Machine-learning estimates, not calculations

diamond (C), N_C-Sb_C pair by ML-HSE06 → binding energy for N_C(+1) + Sb_C(+1) → N_C–Sb_C(+2) -0.23 eV
β-Ga2O3 (C2/m), substitutional Ag on the Ga site directly beside a single In atom replacing Ga by ML-estimated HSE06 (remark: shallow levels aren't counted) → ε(0/-1) − E_V 1.52 eV
beta-Si3N4 (P63/m), nearest-neighbor pair of Se substituting for N and C on the N site by ML-HSE06 → binding energy at E_F = mid-gap 0.78 eV
hexagonal La₂O₃, interstitial vanadium diffusion, charge state +1 by estimated HSE → migration barrier 1.27 eV
diamond cubic Si (Fd-3m), Pt on Si's site next to interstitial Si by ML-estimated HSE06 (remark: shallow levels aren't counted) → ε(0/-1) referenced to the valence band edge 0.93 eV
wurtzite AlN (P63mc), As-on-N substitution with Mg at a site normally held by Al as its nearest neighbour by estimated HSE06 → binding energy for all-neutral constituents 1.48 eV
In2O3 (Ia-3), strontium migration by the vacancy mechanism, bixbyite, on In's site, paired with a vacancy of In, charge -4 by surrogate HSE06 → migration barrier 2.23 eV
α-quartz SiO2 (P3221), interstitial K next to interstitial vanadium (V, which isn't a vacancy) by ML-estimated HSE06 hybrid DFT (remark: shallow levels aren't counted) → transition level above valence band (+1/0) 5.22 eV